# Learned estimates of DFT results for possibly hypothetical materials (not simulated directly)

| Compound | Symmetry | Case | Theory | Remark | Result |
|---|---|---|---|---|---|
| MgAl₂O₄(001)–TiAl(101) interface | - | - | ML-r²SCAN+rVV10 with HSE06 band edges | - | electron barrier height 2.66 eV |
| SnO₃ | P-42₁m, #113 | (101) face, from the bulk band edges | ML-DFT-HSE06 | - | ionization potential (IP) 8.38 eV |
| NaEuS₂O₈ | Cc, #9 | - | ML-DFT-r2SCAN | - | electronic dielectric permittivity εel (r2SCAN meta-GGA) 3.09 |
| amorphous Ge20Sb7Se73 | - | - | an ML model of a learned potential | - | ρ_mass 4.18 g/cm³ |
| amorphous Si71Al22La7 oxide | - | - | ML-DFT-r2SCAN | a learned potential made the glass | energy of formation per atom -3.01 eV per atom |
| Sr3YAl8 | R3m | - | ML-DFT-r2SCAN | - | modulus of rigidity (G) 45.3 GPa |
| Na4NiPdS6 | C2 | - | ML-r²SCAN+U | - | effective mass of a hole (m*h) 3.00 m₀ |
| Y₃Se₄ | Cmmm, #65 | - | ML-rev-vdW-DF2 | - | estimated energy gap 0.00 eV |